Estimates, from a fitted model

For each compound: ML-estimated melting point T_m [kelvin]; ML-estimated thermal conductivity κ [W/(cm K)]; ML-estimated Debye temperature θ_D [kelvins]; ML-estimated enthalpy of formation from the elements [eV/atom]; ML-estimated average volume per atom [Å³]
FPt2: 1180, 0.347, 199, -0.37, 14.44
K2Br4O: 473, 0.0054, 133, -1.15, 30.9
HfSr2F8: 1307, 0.0165, 331, -4.19, 13.72
Fe2Pd2O7: 1356, 0.108, 477, -0.98, 10.40
K3SmF6: 1286, 0.0185, 281, -3.55, 19.02
NbP3: 1565, 0.117, 522, -0.61, 15.89
MnSn13: 574, 0.164, 197, -0.05, 25.9
Pd0.98Au0.02: 1782, 0.67, 274, -0.02, 14.93
CdCoMnS4: 1182, 0.0206, 289, -0.67, 19.54
Hf2Co: 1540, 0.090, 210, -0.35, 18.01
AlF5 (I4/m): 382, 0.0407, 380, -2.58, 12.48
LuNiSi2: 1710, 0.289, 404, -0.78, 15.53
Tl2Ga2TeBr12: 536, 0.00382, 115, -0.80, 34.0
In2FeTe4: 1029, 0.0167, 172, -0.33, 32.1
Ti2MoAsSe9: 954, 0.0111, 191, -0.69, 24.2
HfMg2O4: 2356, 0.054, 548, -3.42, 11.10
Ni2Au: 1427, 0.65, 290, 0.02, 12.93
La4SeN2O2: 1923, 0.0232, 271, -2.64, 20.3
Cs2TeF6: 792, 0.0068, 153, -2.58, 20.7
Tb26Ru8Sn9: 1470, 0.0174, 207, -0.65, 25.6
C7H6ClFN2Se: 486, 0.0167, 233, -0.08, 11.96
Y2TeSe2: 1880, 0.0229, 221, -1.97, 30.1
EuSn (Pm-3m): 1443, 0.105, 191, -0.80, 30.7
CeSn2 (P6/mmm): 1551, 0.104, 214, -0.67, 27.5
Pt0.9Au0.1: 1819, 0.57, 236, 0.02, 15.15
hafnium tetrabromide: 685, 0.0090, 118, -1.58, 32.7
PrMg3P3: 1669, 0.0323, 397, -1.06, 22.2
EuCd: 1076, 0.204, 169, -0.40, 30.5
SiGe2: 1237, 0.50, 427, -0.04, 21.7
AsHO2 (P21/c): 449, 0.0259, 260, -1.17, 12.76
Gd6Ru2Ag: 1153, 0.054, 180, -0.28, 26.0
Rb3BaTbIBr7: 984, 0.00350, 131, -2.15, 38.7